Ag4S3 (R-3m), (01-15) slab by ML-r²SCAN+rVV10 -> vacuum work function 5.4 eV